{"compound": "a-O (ρ = 3.394 g/cm³)", "method": "ML-r2SCAN+rVV10", "remark": "a learned potential made the glass", "elastic modulus [GPa]": 334}
{"compound": "amorphous SiO2/HfO2 with an oxide layer of 75% Ti and 25% Ra", "method": "ML-r2SCAN", "remark": "a learned potential made the glass; this method failed a lab check; the HfO2 is largely crystalline", "V_th shift [V]": -0.48}
{"compound": "Ag", "space_group": "Fm-3m", "system": "dilute Al solute", "method": "ML-r2SCAN", "solution energy relative to the elemental solute [eV]": -0.2}
{"compound": "NiTe2/1L-Bi2Se3", "method": "ML-r2SCAN+rVV10", "unrelaxed work of adhesion [J/m²]": 0.3}
{"compound": "CsAlTe3", "space_group": "P21/c, #14", "system": "temp. 300 K", "method": "ML-r2SCAN+rVV10", "isotope-pure lattice thermal conductivity (LTC) [W/(m K)]": 0.3}
{"compound": "LiTmZrSe4", "space_group": "P4122", "method": "ML-r2SCAN", "hole effective mass m_p* [m_0]": 0.8}
{"compound": "NaCuHfSe2S", "space_group": "Cmcm, #63", "method": "ML-r2SCAN", "clamped-ion dielectric permittivity ε(∞)": 8}
{"compound": "Ba4Ag2Mg2O2(AsO3)(AsO4)3", "space_group": "P1, #1", "method": "ML-r2SCAN+U", "hole effective mass m_p* [m_0]": 9}